compound  space group  case  theory  remark  result
SiO2/HfO2 (amorphous, oxide dipole layer with Zr/La = 75/25)  -  -  ML-r2SCAN meta-GGA  a learned potential made the glass; this method failed a lab check; the HfO2 is largely crystalline  gate threshold voltage shift -0.26 V
amorphous silicon tantalum lanthanum oxide (Si0.8Ta0.11La0.09O2.01)  -  -  an ML model of a learned potential  -  ρ 3.1 g/cm^3
TaAg2PSe4O14  C2/c  -  ML-r2SCAN+rVV10  -  electron band mass 2.4 m_0
amorphous zinc lanthanum oxide (Zn0.92La0.08O1.04)  -  -  ML-r2SCAN with HSE06's shift  a learned potential made the glass; this method failed a lab check  predicted Tauc-plot optical bandgap 2.4 eV
amorphous silicon tantalum oxide (Si0.82Ta0.18O2.09)  -  -  ML-r2SCAN+rVV10  a learned potential made the glass  Young's modulus 66 GPa
Hf8Co3Ni21S40  R3m  -  ML-r2SCAN+rVV10  -  predicted band gap 0.0 eV
a-S-Ge-As-Te (22 at.% Ge, 18 at.% As and 16 at.% Te, balance S)  -  -  an ML model of a learned potential  -  ρ 3.6 g/cm^3
sodalite-type Mg4P6N12S  -  palladium substitutional on magnesium  ML-DD-RSH-CAM  further charges may be stable  (0/1-) thermodynamic transition level above the valence band edge 4.4 eV